Rough figures, taken from calculations and perturbed at random.

[approximate HSE] The pair binding energy for neutral pair from neutral constituents (energy released on pairing) for In on a lattice site paired with O at an interstitial site in Ge-I is about -0.50 eV.
For the pair binding energy for neutral pair from neutral constituents (energy released on pairing) of In substituting for Hf paired with Sc substituting for Hf in baddeleyite-type HfO₂, approximate HSE yields about -0.07 eV.
Method: approximate HSE; property: pair binding energy for neutral pair from neutral constituents (energy released on pairing); structure: F substituting for C paired with Ge substituting for Si in 4H-SiC; value: 0.65 eV.
The entry for C substituting for O paired with Ga substituting for Si in low quartz (SiO₂) (remark: C_O–Ga_Si can rearrange into a lower defect) records the approximate HSE pair binding energy for neutral pair from neutral constituents (energy released on pairing) as about 2.75 eV.
With approximate HSE, the pair binding energy for neutral pair from neutral constituents (energy released on pairing) for Si on a lattice site paired with Si on a lattice site in cubic diamond (C) is -2.68 eV.
System: B substituting for C paired with B substituting for Si in 4H-SiC; functional: approximate HSE; pair binding energy for neutral pair from neutral constituents (energy released on pairing): 1.66 eV.
This section concerns a monovacancy paired with F at an interstitial site in diamond cubic Si, whose pair binding energy for neutral pair from neutral constituents (energy released on pairing) in approximate HSE is about 3.01 eV.
The entry for C substituting for N paired with Hf substituting for Al in 2H-AlN records the approximate HSE pair binding energy for neutral pair from neutral constituents (energy released on pairing) as about 4.19 eV.
Next is Al on a lattice site paired with Fe at an interstitial site in c-Si, where approximate HSE puts the pair binding energy for neutral pair from neutral constituents (energy released on pairing) at 1.27 eV.
The approximate HSE result for the pair binding energy for neutral pair from neutral constituents (energy released on pairing) of Zr substituting for Si paired with Na at an interstitial site in α-quartz SiO₂ is about 1.0 eV.
With exchange and correlation described by approximate HSE, the pair binding energy for neutral pair from neutral constituents (energy released on pairing) for C substituting for O paired with Hf substituting for In in bixbyite In₂O₃ is -0.70 eV.
